Approximate values: calculated results with some random noise added.

Estimated E<sub>seg</sub> (from bulk Si) for Tl substituting for Ge or Si at the Si<sub>0.75</sub>Ge<sub>0.25</sub>/Si(110) heterointerface (1.19×10¹⁴ per cm²) (remark: the alloy is an ordered stand-in) (approximate r²SCAN): about -0.06 eV.
Property: conduction band lineup (ZrS<sub>2</sub> measured from CaF<sub>2</sub>); system: P-3m1 ZrS2(0001) on Fm-3m CaF2(111); approximate r²SCAN+rVV10 with HSE06 band edges value: -5.7 eV.
Question: For rhombohedral CuAlO<sub>2</sub>(01-12) on tetragonal Ba<sub>2</sub>ZrO<sub>4</sub>(001), what is the valence band lineup (CuAlO<sub>2</sub> measured from Ba<sub>2</sub>ZrO<sub>4</sub>) in approximate r²SCAN+rVV10 with HSE06 band edges? Answer: about 1.06 eV.
What does approximate r²SCAN give for the (+/−) thermodynamic transition level above the valence band edge of a magnesium–vacancy defect pair (Mg<sub>Al</sub>–Vac<sub>O</sub>) in theta-Al<sub>2</sub>O<sub>3</sub>? 3.1 eV.
For the Schottky barrier height for electrons of a film of NiZn on AlN(10-10) (remark: this method failed its lab check), approximate r²SCAN with HSE06 band edges yields 2.9 eV.
The Schottky barrier height for holes for half-Heusler NbFeSb(100) with a hexagonal MoN(10-10) overlayer (remark: this method failed a lab check: a barrier's change between two metals on one substrate), according to approximate r²SCAN+rVV10 with HSE06 band edges, is about 0.34 eV.
Question: For Zn in Mo at 500 K, what is the Gibbs free energy of grain boundary segregation in approximate r²SCAN? Answer: -0.51 eV.
Approximate r²SCAN+rVV10 with HSE06 band edges | monoclinic As<sub>2</sub>Se<sub>3</sub>(010) on orthorhombic LaYO<sub>3</sub>(001) | conduction band lineup (As<sub>2</sub>Se<sub>3</sub> measured from LaYO<sub>3</sub>) | -3.11 eV
We consider sample 2 of silicon contacted by amorphous Co<sub>0.50</sub>Si<sub>0.50</sub> with the Si atom at site 3 of plane 1 (adjacent to 4 Co and 2 Si) replaced by P, for which the approximate r²SCAN (VASP, relaxed) electron Schottky barrier shift Δφ<sub>Bn</sub> is about -0.2 eV.
With the approximate r²SCAN+rVV10 with HSE06 band edges functional, the valence band lineup (BaGeF<sub>6</sub> measured from BaTiO<sub>3</sub>) for R-3m BaGeF6(01-12) on R3m BaTiO3(11-20) works out to about -3.65 eV.
For a system consisting of tetragonal NbO<sub>2</sub>(100) on orthorhombic SrZnO<sub>2</sub>(001), the approximate r²SCAN+rVV10 with HSE06 band edges conduction band lineup (NbO<sub>2</sub> measured from SrZnO<sub>2</sub>) is -0.3 eV.
Within approximate r²SCAN+rVV10 with HSE06 band edges, the conduction band lineup (CdCl<sub>2</sub> measured from Al<sub>4</sub>C<sub>3</sub>) for rhombohedral CdCl<sub>2</sub>(0001) on rhombohedral Al<sub>4</sub>C<sub>3</sub>(0001) comes to -1.16 eV.
Method: approximate r²SCAN+rVV10 with HSE06 band edges; property: conduction band lineup (CaFI measured from MoTe<sub>2</sub>); structure: a vertical CaFI/MoTe<sub>2</sub> heterostructure of monolayers; value: about 1.8 eV.
Evaluating the conduction band lineup (In<sub>0.5625</sub>Al<sub>0.4375</sub>As<sub>0.5</sub>P<sub>0.5</sub> measured from InP) for InP/In0.5625Al0.4375As0.5P0.5 on InP(001) with approximate HSE06 with spin–orbit coupling gives about 0.64 eV.
At the approximate r²SCAN+rVV10 with HSE06 band edges level, the Schottky barrier height for electrons for Ag(001) on a corundum-structured In<sub>2</sub>O<sub>3</sub>(0001) substrate is about 0.11 eV.
When a sulfur–yttrium defect pair (S<sub>N</sub>–Y<sub>Al</sub>) in wurtzite AlN (remark: at or just beyond a band edge in HSE06) is treated with approximate HSE, the (0/−) thermodynamic transition level below the conduction band edge is 0.1 eV.
In approximate r²SCAN, the unrelaxed work of separation associated with the crystalline Re/amorphous HfO<sub>2</sub> interface, interfacial oxygen 4.5 nm⁻² (remark: a learned potential made the glass) is about 1.66 J/m².
